# A fitted model's guesses (not simulated directly)

Hf0.49Ge0.38La0.13Ox glass | ML-r²SCAN+rVV10 (remark: a learned potential made the glass) | density: 6.99 g/cm³
SiHfOx glass (Si:Hf = 55:45) | ML-r²SCAN+rVV10 (remark: a learned potential made the glass) | formation energy: -3.26 eV/atom
a-B0.6Ti0.4O1.7 gate dielectric on ML MoTe2 | ML-r²SCAN with hybrid band edges (remark: a learned potential made the glass; this method failed a lab check) | electron barrier: 0.50 eV
InAu3Mg2Sr3 (Amm2, no. 38), (101) facet | ML-r2SCAN | adsorption energy of CO by r2SCAN: -0.96 eV